Ga₂La₅As (I4/mcm) / ML-r2SCAN meta-GGA / plasma frequency 1.87 eV